Au(111)/SrF2(111)
functional: ML-r²SCAN+rVV10
remark: this method failed a lab check
interfacial work of separation: 0.43 J/m²

Sn(100)/B2O3(01−11)
functional: ML-r²SCAN+rVV10
remark: this method failed a lab check
interfacial work of separation: 0.23 J/m²

TiAl(101)/S-terminated Ti2SC(0001)
functional: ML-r²SCAN+rVV10
remark: this method failed a lab check
interfacial work of separation: 2.79 J/m²

Pd(111) on YOF(0001) (rhombohedral oxyfluoride structure)
functional: ML-r²SCAN+rVV10
remark: this method failed a lab check
interfacial work of separation: 0.59 J/m²

TiAl(101)/PbF2(111)
functional: ML-r²SCAN+rVV10
remark: this method failed a lab check
interfacial work of separation: 1.32 J/m²

Cd(0001)/Mo2N(100)
functional: ML-r²SCAN+rVV10
remark: this method failed a lab check
interfacial work of separation: 1.88 J/m²

Al(111)/Ti-terminated Ti2SC(0001)
functional: ML-r²SCAN+rVV10
remark: this method failed a lab check
interfacial work of separation: 3.68 J/m²

Zr(0001)/CaZrO3(001)
functional: ML-r²SCAN+rVV10
remark: this method failed a lab check
interfacial work of separation: 2.15 J/m²

Ni(001)/CuAlO2(01−12)
functional: ML-r²SCAN+rVV10
remark: this method failed a lab check
interfacial work of separation: 1.75 J/m²

La(001)/CaF2(111)
functional: ML-r²SCAN+rVV10
remark: this method failed a lab check
interfacial work of separation: 0.58 J/m²

Cr(110)/B-terminated Ta2B(001)
functional: ML-r²SCAN+rVV10
remark: this method failed a lab check
interfacial work of separation: 4.84 J/m²

W(110)/Sr2TiO4(001)
functional: ML-r²SCAN+rVV10
remark: this method failed a lab check
interfacial work of separation: 1.38 J/m²

K(110)/N-terminated MoN(11−20)
functional: ML-r²SCAN+rVV10
remark: this method failed a lab check
interfacial work of separation: 0.98 J/m²

Al(001)/NbN(110)
functional: ML-r²SCAN+rVV10
remark: this method failed a lab check
interfacial work of separation: 2.85 J/m²

Mg(0001) on YAlO3(100) (orthorhombic perovskite structure)
functional: ML-r²SCAN+rVV10
remark: this method failed a lab check
interfacial work of separation: 1.02 J/m²

Al(111)/bixbyite-type In2O3(110)
functional: ML-r²SCAN+rVV10
remark: this method failed a lab check
interfacial work of separation: 1.73 J/m²

Hf(0001) on Al-ended Ti2AlN(0001) (211 MAX structure)
functional: ML-r²SCAN+rVV10
remark: this method failed a lab check
interfacial work of separation: 3.62 J/m²

RuAl(110)/Li3PO4(010)
functional: ML-r²SCAN+rVV10
remark: this method failed a lab check
interfacial work of separation: 0.64 J/m²

Nb(110)/IrSi(011)
functional: ML-r²SCAN+rVV10
remark: this method failed a lab check
interfacial work of separation: 4.31 J/m²

Ga(010) on LaInO3(010) (orthorhombic perovskite structure)
functional: ML-r²SCAN+rVV10
remark: this method failed a lab check
interfacial work of separation: 2.11 J/m²

Cd(0001) on TaSi2(0001) (C40 structure)
functional: ML-r²SCAN+rVV10
remark: this method failed a lab check
interfacial work of separation: 1.76 J/m²

Ag(001)/LiCl(001)
functional: ML-r²SCAN+rVV10
remark: this method failed a lab check
interfacial work of separation: 0.37 J/m²

Pd(001) on SiC(110) (zinc blende structure)
functional: ML-r²SCAN+rVV10
remark: this method failed a lab check
interfacial work of separation: 3.78 J/m²

CuZn(110) on MoB(112) (α-MoB structure)
functional: ML-r²SCAN+rVV10
remark: this method failed a lab check
interfacial work of separation: 3.25 J/m²